Provenance: each value below was estimated by a machine-learned model emulating the named method, and none was calculated or measured. Some random noise has been added.

For substitutional boron on the Si site at the boundary between Si (001) and a film of ZrOs (remark: an idealized interface), the segregation energy (energy change on moving the dopant from inside the semiconductor to its most stable interface site) expected from estimated r²SCAN is -0.81 eV.
For interstitial vanadium at the interface between Ti<sub>3</sub>Ga and Si (111) (remark: an idealized interface), we find the estimated r²SCAN best-site segregation energy (interface minus semiconductor interior) to be about -2.96 eV.
This section concerns the Ru (0001)-on-Ti-ended PbTiO<sub>3</sub> (100) interface carrying an amount of chromium equivalent to 0.15 ML (remark: not checked against measurements), whose relaxed work of separation (cost per unit area of detaching the film, with the impurity on the more favourable face) in estimated r²SCAN is about 1.45 J m⁻².
The predicted binding energy (drop in energy from two distant neutral defects to one neutral pair) for 1L WS<sub>2</sub> with antimony substituting for S sitting right next to the oxygen adatom, using estimated HSE, is 0.4 eV.
For the work of separation after relaxation of the Ag (001)-on-Sc<sub>2</sub>O<sub>3</sub> (110) interface carrying an amount of fluorine equivalent to 0.50 ML (remark: this method failed a lab check: a work of adhesion's change between two substrates), estimated r2SCAN+rVV10 yields 1.6 J m⁻².
The estimated r²SCAN number for the work of separation (relaxed, with the impurity staying on whichever surface gives the lower energy) of Rh (001) bonded to quartz-structured SiO<sub>2</sub> (0001) with 2.9e14 oxygen atoms per square centimetre in between (remark: not checked against measurements) is 0.07 J m⁻².
The association energy for neutral defects (isolated defects minus complex) for Al on Ga's site next to Sr on Ga's site in β-Ga2O3 (C2/m), according to estimated HSE, is 0.6 eV.
The estimated HSE value of the cluster binding energy (isolated neutral vacancy and dopants minus the neutral cluster) for the In2C2V complex in diamond cubic silicon is 3.8 eV.
Going by estimated HSE, the binding energy (positive if they attract) (between neutral defects) for the Nb<sub>i</sub>-Ti<sub>i</sub> complex in monoclinic zirconium dioxide should be 0.2 eV.
For the F_{O}–Au_{i} complex in cuprite (Cu2O), the binding energy (> 0 is attractive) for neutral pair from neutral constituents at the estimated HSE level of theory is 2.94 eV.
